Pb15ZrO17 (Pmm2, orthorhombic) was studied in ML-r2SCAN+rVV10 and r2SCAN, where its maximum shear piezoelectric coefficient d equals 6.6 pC/N.